We used a machine-learned model to estimate what the named method would give for every value below; these are not calculations or measurements. Some random noise has been added.

If you need the interstitial detachment energy (cost of moving the added interstitial far from the cluster, all species neutral) for the complex formed when an interstitial Cu atom joins a complex of one vacancy and one Zn on adjoining lattice sites in Si, ML-predicted HSE06 gives 3.1 eV.
In the case of LaScO3(100) (orthorhombic perovskite structure) coated with W(110), with B at an areal density of 10.9 nm^-2 at the boundary (remark: not checked against measurements), the separation energy per unit area (after relaxation, impurity kept on the side that minimizes the energy) from ML-predicted r2SCAN is about 1.5 J/m2.
What does ML-predicted HSE06 give for the pair stabilization energy (energy saved by combining two neutral defects into a neutral complex) of a complex of one Co atom in place of a host Al atom and substitutional Re on the Al site at nearest-neighbour separation in Al2O3 (C2/m)? 0.6 eV.
The entry for one Cu atom in an interstitial position bound to a cluster of four P substituted next to a vacancy in Ge (Fd-3m) records the ML-predicted HSE06 interstitial binding energy (relative to the existing neutral cluster and a distant neutral interstitial, positive if bound) as 3.23 eV.
Result for the NiAl(110)/V2C(111) (ζ-Fe2N structure) interface after the addition of 3.0 atoms of H per square nanometre (remark: not checked against measurements), ML-predicted r2SCAN level, relaxed separation work (lower of the values for leaving the impurity on the film or on the substrate): about 2.1 J/m2.
We report the ML-predicted r2SCAN segregation energy per dopant atom for a single Na interstitial sitting between the Ir2Si film and the SiGe(001) surface (remark: an idealized interface) as -1.4 eV.
Here the interfacial segregation energy for the YGa2 (relaxed from COD 1523117)/Si(111) interface with an extra B atom between lattice sites (remark: an idealized interface) is given by ML-predicted r2SCAN as -3.4 eV.
We report the ML-predicted r2SCAN relaxed work of separation for a film of In(101) on TaN-ended ε-Fe2N-type Ta2N(-12-11) with 4.9 atoms/nm² of S at the interface (remark: not checked against measurements) as 0.2 J/m².
